Surrogate-model predictions

ML-r2SCAN+rVV10 run on Ni(100) with a Nb3Ge(100) overlayer finished: separation work = 4.08 J m-2
ML-r2SCAN+rVV10 run on Al(111) in contact with La2SiO5(−101) (remark: this method failed a lab check: a work of adhesion's change between two substrates) finished: ideal work of separation (W_sep) = 1.04 J m-2